Task: estimate the ML-r²SCAN+rVV10 result for Li4PaTl2InBr11 (Cc).
Answer: estimated bandgap energy 1.25 eV

Task: estimate the ML-r²SCAN result for Bi₇PRu₅O₂₄ (P1).
Answer: conduction-band effective mass 3.3 mₑ

Task: estimate the ML-r²SCAN result for a neutral S vacancy defect (VS) in ordered BeS₀.₆Se₀.₄ (I4̄m2) (sulfur chemical potential at its upper limit).
Answer: formation enthalpy 5.26 eV

Q: What does ML-r²SCAN give for SnPbO₃ (P2₁/c)?
A: The hole effective mass is 2.05 mₑ.

Q: What does ML-r²SCAN+rVV10 give for a (210) slab of Ge₃P₄ (P4̄3m)?
A: The ionization potential (IP) is 5.25 eV.

Task: estimate the ML-r²SCAN+rVV10 with HSE06 band edges result for the cubic CoSi₂(110)/rhombohedral CaPdF₆(011̄2) contact (remark: this method failed a lab check).
Answer: n-type SBH 0.99 eV

Task: estimate the ML-GGA-PBEsol result for PdNi₆Ga₉Sr₂ (Pnma).
Answer: rigidity modulus 47.7 GPa

Task: estimate the ML-r²SCAN+rVV10 result for Rb₂S (Cm).
Answer: conduction-band effective mass 0.36 mₑ